According to ML-DFT (r2SCAN), a neutral missing vanadium atom in V₂Se [C2/m, No. 12] (in the vanadium-rich limit) has a formation energy of 0.7 eV.
At the ML-DFT (r2SCAN) level, a neutral missing oxygen atom in MoAs₂O₇ [P2₁/c, No. 14] (in the oxygen-rich limit) shows a formation energy of 1.8 eV.
At the ML-DFT (r2SCAN) level, a neutral missing platinum atom in NiPt₂ [P2₁/c, No. 14] (in the platinum-rich limit) shows a formation energy of 1.3 eV.
At the ML-DFT (r2SCAN) level, a neutral S vacancy in K4Ag3S2 [P-3m1] (S-rich) shows a formation energy of 3.8 eV.
According to ML-DFT (r2SCAN), a neutral missing sulfur atom in CuPtMnS₂ [I4mm, No. 107] (in the sulfur-rich limit) has a formation energy of 2.1 eV.
At the ML-DFT (r2SCAN) level, a neutral missing oxygen atom in Rb₂FeSi₃O₉ [P1̄, No. 2] (in the oxygen-rich limit) shows a formation energy of 1.1 eV.
According to ML-DFT (r2SCAN), a neutral O vacancy in Ru2WReO8 [Pnn2] (O-rich) has a formation energy of 4.3 eV.
At the ML-DFT (r2SCAN) level, a neutral missing silver atom in Pm₂Sm₂ScZnAg₂ [P4̄3m, No. 215] (in the silver-rich limit) shows a formation energy of 1.2 eV.
At the ML-r2SCAN+U level, a neutral missing oxygen atom in olivine MgMnSiO₄ (in the oxygen-rich limit) shows a formation energy of 6.2 eV.
According to ML-DFT (r2SCAN), a neutral missing germanium atom in hexagonal Nb₅Ge₃ (in the germanium-rich limit) has a formation energy of 3.1 eV.
According to ML-r2SCAN+U, a neutral O vacancy in SrCa2Ni2H2O4 [R-3c] (O-rich) has a formation energy of 5.0 eV.
According to ML-DFT (r2SCAN), a neutral Ir vacancy in IrTe2 [Pnnm] (Ir-rich) has a formation energy of 0.7 eV.
At the ML-r2SCAN+rVV10 level, a neutral missing sulfur atom in ordered HgTe₀.₂S₀.₈ [I4̄m2, No. 119] (in the sulfur-rich limit) shows a formation energy of 1.2 eV.
At the ML-DFT (r2SCAN) level, a neutral missing arsenic atom in ScNbAs₂ [R3̄m, No. 166] (in the arsenic-rich limit) shows a formation energy of 3.1 eV.
According to ML-DFT (r2SCAN), a neutral missing cobalt atom in TaRuCo₂ [Pmmn, No. 59] (in the cobalt-rich limit) has a formation energy of 1.8 eV.
According to ML-DFT (r2SCAN), a neutral missing platinum atom in PtBi₅ [Cm, No. 8] (in the platinum-rich limit) has a formation energy of 1.2 eV.